Rough figures, taken from calculations and perturbed at random

Compound; Symmetry; Case; Functional; Remark; Result
theta-Al2O3; C2/m; Al vacancy in the first coordination shell of a single Si atom replacing Al; approximate HSE06; "the host may rearrange around Si_Al–v_Al(+2); the host may rearrange around Si_Al–v_Al(+1)"; transition level above valence band (+2/+1) 0.1 eV
monoclinic HfO2; -; Ta at a site normally held by Hf directly beside the C-on-O substitution; approximate HSE06; -; transition level above valence band (+2/-1) 2.81 eV
silicon; -; Au on Si's site next to interstitial Si; approximate HSE06; Au_Si–Si_i(+1) has rearranged away from the named sites; charge-conserving binding energy for Au_Si(-1) + Si_i(+2) → Au_Si–Si_i(+1) 3.43 eV
wurtzite GaN; P63mc; aluminum replacing a gallium atom paired with a lithium interstitial; approximate HSE06; -; energy gain upon Al_Ga(0) + Li_i(+1) → Al_Ga–Li_i(+1) -0.21 eV